Machine-learning estimates (not calculations).

formula; symmetry; system; theory; remark; result
Rb3Li2NpCl9; P-3m1; -; ML-r2SCAN+rVV10; -; formation energy per atom -2.25 eV per atom
Rb2MgSnTe4; C2/c; -; ML-r2SCAN+rVV10; -; formation energy per atom -0.88 eV per atom
amorphous Ge16Te60Se24; -; -; an ML model of a learned potential; -; mass per unit volume 5.07 g/cc
Bi4SnZnAuAg; I-4, No. 82; (102) face; ML-r2SCAN+rVV10; -; surface energy γ 0.50 J/m2
PtRh2Mg3; P-3m1, No. 164; magnesium vacancy migration, path: the easiest; ML-r2SCAN on a learned potential's paths; -; E_m 1.12 eV
amorphous La35Hf33B20Au12 oxide; -; -; ML-r2SCAN; a learned potential made the glass; total dielectric constant (electronic + ionic) 18.5
Cs2TiCu2Sn3Se9; C222; -; ML-HSE06; -; estimated band gap 1.58 eV
In3Se; P42/n, No. 86; neutral vacant indium site, under indium-rich conditions; ML-r2SCAN; -; E_f 0.31 eV
Ti3Rh5–Si(111) interface, with interfacial Bi; -; -; ML-r2SCAN with HSE06 band edges; this method failed a lab check; n-type barrier height 0.50 eV
Sn-doped Al at 500 K; -; -; ML-r2SCAN; -; intergranular segregation free energy -0.67 eV
AgSr2O2Cl; C2/c, No. 15; lithium incorporated on the strontium sublattice, optimal growth conditions for forming the defect; ML-r2SCAN with HSE06 band edges; further charges may be stable; defect formation energy E^f for a mid-gap Fermi level 0.84 eV
NaSbO3; Pnma, No. 62; -; ML-r2SCAN; -; ε_elec from r2SCAN 3.83
Cu2Al4Ho7S16; I-42m, No. 121; -; ML-r2SCAN; -; electron-phonon resistivity at 300 K 112 uOhm cm
Pb3CaF8; Cc, No. 9; -; ML-r2SCAN+rVV10; -; formation energy per atom -2.98 eV per atom
Ga2La; P6/mmm, No. 191; (10-10) face; ML-r2SCAN; -; electron work function 2.75 eV
amorphous Ga0.12Ge0.17Se0.13S0.58; -; -; ML-r2SCAN+D3; a learned potential made the glass; formation energy -0.29 eV per atom
In0.0625Ga0.9375P0.1875Sb0.8125–ZnCdS (43.75% Zn) heterointerface, pseudomorphic on Ge(110); -; -; ML-HSE06+SOC; this method failed a lab check; valence-band edge of the first layer above that of the second layer 2.36 eV
Au9RhCu5AlPu5; Cm, No. 8; -; ML-r2SCAN; -; electron-phonon resistivity at 300 K 81 uOhm cm
AlBi3Se6; R-3, No. 148; (21-34) face, from the bulk band edges; ML-r2SCAN+rVV10; -; valence band maximum below the vacuum level 5.33 eV
MnAu2Sn3; P-3m1; (11-20) surface; ML-r2SCAN; -; surface energy γ 0.68 J/m2
InAsP (62.5% P)–Hg0.375Mg0.625S0.875Se0.125 heterointerface, pseudomorphic on InP(001); -; -; ML-HSE06+SOC; this method failed a lab check; conduction-band edge of the second layer above that of the first layer 0.12 eV
film of TiN(001) on YB6(111); -; -; ML-r2SCAN+rVV10; this method failed a lab check; work of separation (WoS) 1.31 J/m2
Ca2Dy6Se6S2O11; P1; O vacancy; ML-HSE06; "further charges may be stable; 4f levels left out"; (0/+) charge transition level above the VBM 0.72 eV
amorphous lanthanum silicon oxynitride (Si/(La+Si) = 0.5, N/(N+O) = 0.2); -; -; ML-r2SCAN; a learned potential made the glass; formation energy -2.97 eV per atom
BiCa3As3; P213, No. 198; -; ML-r2SCAN+rVV10; -; estimated band gap 1.20 eV
Ca; Im-3m; dilute Y solute; ML-r2SCAN; -; solution energy referenced to the solute's elemental chemical potential 0.77 eV
Cd2SrO3; Imm2, No. 44; -; ML-r2SCAN+rVV10; -; formation energy per atom -1.77 eV per atom
Zn0.5Cd0.5S0.1875Se0.5625Te0.25–Al0.5Ga0.5As0.375Sb0.625 heterointerface, pseudomorphic on InP(001); -; -; ML-HSE06+SOC; this method failed a lab check; conduction-band edge of the second layer above that of the first layer 0.79 eV
lanarkite (Pb2O5S); -; -; an ML model of an optimally tuned hybrid with spin-orbit coupling; -; estimated band gap 5.02 eV
hexagonal NbN(10-10) on a rhombohedral LaCuO2(01-12) substrate, fit 2; -; -; ML-r2SCAN+rVV10 with HSE06 band edges; this method failed a lab check; n-type barrier height 2.50 eV
Ga2Y4O; I4/mmm, No. 139; -; ML-r2SCAN+rVV10; -; ħω_p 1.47 eV
film of Au(111) on N-terminated Ti3AlN(001); -; -; ML-r2SCAN+rVV10; this method failed a lab check; work of separation (WoS) 2.62 J/m2